an ML model of a dielectric-dependent hybrid with spin–orbit coupling predicts that the CaZrO3/BiScxIn1−xO3 (x = 0.75) heterojunction on a (001) NaTa0.25Nb0.75O3 substrate (remark: this method failed a lab check) has a ΔEc (BiSc0.75In0.25O3 relative to CaZrO3) of -1.29 eV.